## Sr2SnO3Cl2 in I4/m, at 300 K
ML-r²SCAN results
lattice part of the thermal conductivity along c: 1.40 W/(m·K)

## BaYMn5O12 in P-31c, at 300 K
ML-r2SCAN+U results
lattice part of the thermal conductivity along c: 3.53 W/(m·K)

## CuP4Se3I in Cmce, at 300 K
ML-r2SCAN+rVV10 results
lattice part of the thermal conductivity along c: 0.65 W/(m·K)

## Sr3P3N7 in I4mm, at 300 K
ML-r²SCAN results
lattice part of the thermal conductivity along c: 6.8 W/(m·K)

## MgAlF4 in Cmmm, at 300 K
ML-r2SCAN+U results
lattice part of the thermal conductivity along c: 12.9 W/(m·K)

## Pd2VO4 in C2/c, at 300 K
ML-r2SCAN+U results
lattice part of the thermal conductivity along c: 16.4 W/(m·K)

## aluminum antimonate (AlSbO4) in Cmmm, at 300 K
ML-r²SCAN results
lattice part of the thermal conductivity along c: 59 W/(m·K)

## CaW2O6 in C2/m, at 300 K
ML-r2SCAN+U results
lattice part of the thermal conductivity along c: 3.8 W/(m·K)

## Mg2ZnS3 in R-3, at 300 K
ML-r²SCAN results
lattice part of the thermal conductivity along c: 7.0 W/(m·K)

## RbZnPO4 in P21/c, at 300 K
ML-r²SCAN results
lattice part of the thermal conductivity along c: 0.69 W/(m·K)

## Ba2GaCu2As3O10 in Cmcm, at 300 K
ML-r²SCAN results
lattice part of the thermal conductivity along c: 1.35 W/(m·K)

## Y2HfO5 in C2/c, at 300 K
ML-r²SCAN results
lattice part of the thermal conductivity along c: 3.29 W/(m·K)

## Cs4CaBr6 in R-3c, at 300 K
ML-r2SCAN+rVV10 results
lattice part of the thermal conductivity along c: 0.42 W/(m·K)

## lanthanum gallate (LaGaO3) in Cmcm, at 300 K
ML-r²SCAN results
lattice part of the thermal conductivity along c: 3.6 W/(m·K)

## SrPa2O6 in P-31m, at 300 K
ML-r²SCAN results
lattice part of the thermal conductivity along c: 3.12 W/(m·K)

## Ge8Se5S5O6 in Pm, at 300 K
ML-r²SCAN results
lattice part of the thermal conductivity along c: 0.97 W/(m·K)